Task: estimate the ML-DFT-r2SCAN result for Ni2AgAu (space group P4mm).
Answer: best-axis ρλ 9.0 ×10⁻¹⁶ Ω m²

Task: estimate the ML-r2SCAN+rVV10 result for MgBeAl₄Te₄S₄ (space group R3̄m, No. 166).
Answer: phonon free energy at 50 K 41.9 meV atom⁻¹

Task: estimate the ML-r2SCAN+U result for Al₃V₃ZnO₁₀ (space group I4/mcm, No. 140).
Answer: largest atomic magnetic moment 1.53 Bohr magnetons

Q: What does ML-r2SCAN+rVV10 give for K2CaEuSb2 (space group P-4m2)?
A: The E_coh with spin-orbit coupling is 2.94 eV atom⁻¹.